Estimated by a model fitted to DFT

crystal; method; remark; result
Ir(111)/HfGeO₄(112) interface; estimated r2SCAN+rVV10; this method failed a lab check: a work of adhesion's change between two substrates; reversible work per unit area to separate the interface into two free surfaces 1.8 J m-2
CuAu-type NbIr(101) grown on Fe2P-type Pd₂Si(0001); estimated r2SCAN+rVV10; -; work per unit area to separate the interface into two free surfaces 3.6 J m-2
cubic YPo(100) grown on body-centered cubic W(110); estimated r2SCAN+rVV10; -; work per unit area to separate the interface into two free surfaces 2 J m-2
cubic Ir₃Ge₇(110) grown on hexagonal AuSn(0001); estimated r2SCAN+rVV10; -; work per unit area to separate the interface into two free surfaces 2.1 J m-2
tetragonal Ni₃P(100) grown on cubic LaNi₂(111); estimated r2SCAN+rVV10; -; work per unit area to separate the interface into two free surfaces 3 J m-2
R-3m YOF(0001) on P3121 AlAsO4(0001); estimated r2SCAN+rVV10; -; work per unit area to separate the interface into two free surfaces 0.9 J m-2
tetragonal Zr₃Te(101) grown on hexagonal Zr(0001); estimated r2SCAN+rVV10; -; work per unit area to separate the interface into two free surfaces 3 J m-2
cubic Nb₃Sn(100) grown on hexagonal Ru(10-10); estimated r2SCAN+rVV10; -; work per unit area to separate the interface into two free surfaces 4.8 J m-2